Estimated by a model fitted to DFT

When AgCu2PS4(010) with a MoB(001) overlayer is calculated with ML-estimated r2SCAN+rVV10 (remark: this method failed a lab check: work of separation), the interfacial work of separation is 1.5 J m-2. We ran ML-estimated r2SCAN+rVV10 on SrS2(001) with a BaZrO3(100) overlayer and found that its interfacial work of separation is 0.6 J m-2.